# Approximate values from a learned model (not calculations)

Crystal & Method & Remark & Threshold shift [V] \\
\hline
amorphous SiO2/HfO2 with an oxide layer of Zr & ML-r2SCAN & a learned potential made the glass; this method failed a lab check; the HfO2 is largely crystalline & -0.091 \\